Estimated by a model fitted to DFT

ML-predicted HSE06 gives Pt on Si's site next to interstitial Si in diamond cubic Si [Fd-3m] a pair binding energy (positive if bound) for E$_{F}$ = E$_{v}$ + E$_{g}$/2 of 2.34 eV.
ML-predicted HSE06 gives the carbon–zinc complex ($\mathrm{C_{Ge}}$–$\mathrm{Zn_{Ge}}$) in diamond-cubic Ge [Fd$\bar{3}$m, No. 227] a pair binding energy (positive if bound) for ($\mathrm{C_{Ge}}$–$\mathrm{Zn_{Ge}}$)′′ formed from $\mathrm{C_{Ge}}^{×}$ + $\mathrm{Zn_{Ge}}$′′ of 0.4 eV.